According to ML-HSE06, a (11-1)-oriented surface of As2S11 (P1) (from the bulk band edges) has an ionization energy of 6.42 eV.
According to ML-HSE06, a (011)-oriented surface of Ca2MnZrO6 (P2_1/c) (from the bulk band edges) has an ionization energy of 6.12 eV.
At the ML-r2SCAN+rVV10 level, a (112)-oriented surface of CaBe2NOF7 (P2_12_12_1) (from the bulk band edges) shows an ionization energy of 8.98 eV.
At the ML-HSE06 level, a (102)-oriented surface of Zr12Sn3VO32 (I-42m) (from the bulk band edges) shows an ionization energy of 6.70 eV.
At the ML-r2SCAN+rVV10 level, a (502)-oriented surface of Ba2Sn3PtS6 (P2_13) (from the bulk band edges) shows an ionization energy of 4.92 eV.
According to ML-r2SCAN, a (11-1)-oriented surface of Ba2TeO5 (C2) (from the bulk band edges) has an ionization energy of 4.67 eV.
According to ML-HSE06, a (10-11)-oriented surface of SrZr(BO3)2 (P6_3/m) (from the bulk band edges) has an ionization energy of 7.87 eV.
At the ML-r2SCAN+U level, a (100)-oriented surface of Sr2VF6 (P4_2/mnm) (from the bulk band edges) shows an ionization energy of 4.03 eV.